{"compound": "amorphous Si49Zr45Al6 oxide", "method": "ML-r²SCAN+rVV10", "remark": "a learned potential made the glass", "formation energy [eV/atom]": -3.25}
{"compound": "Sb₀.₅₉S₀.₃Te₀.₁₁ glass", "method": "ML-r²SCAN+rVV10", "remark": "a learned potential made the glass", "formation energy [eV/atom]": -0.04}
{"compound": "Se₀.₈₇Sb₀.₁₃ glass", "method": "ML-r²SCAN+rVV10", "remark": "a learned potential made the glass", "formation energy [eV/atom]": 0.03}
{"compound": "glassy Y₀.₅₈Al₀.₁₉Ga₀.₁₃Zr₀.₁", "method": "ML-r2SCAN", "remark": "a learned potential made the glass", "formation energy [eV/atom]": -0.20}
{"compound": "glassy Ta₀.₈₆Zr₀.₀₇B₀.₀₇", "method": "ML-r2SCAN", "remark": "a learned potential made the glass", "formation energy [eV/atom]": 0.12}
{"compound": "Si₀.₆₆Al₀.₂₅Y₀.₀₉O₁.₈₃ glass", "method": "ML-r²SCAN+rVV10", "remark": "a learned potential made the glass", "formation energy [eV/atom]": -3.09}
{"compound": "amorphous Ta89Bi11 oxide", "method": "ML-r²SCAN+rVV10", "remark": "a learned potential made the glass", "formation energy [eV/atom]": -2.90}
{"compound": "silicon sodium oxynitride glass (Si₀.₈₉Na₀.₁₁O₁.₁₁₇N₀.₄₇₉)", "method": "ML-r²SCAN+rVV10", "remark": "a learned potential made the glass", "formation energy [eV/atom]": -2.28}